Pt$_{2}$Sn$_{3}$/SiGe(001) contact
functional: ML-r2SCAN meta-GGA
interface energy: 0.58 J/m²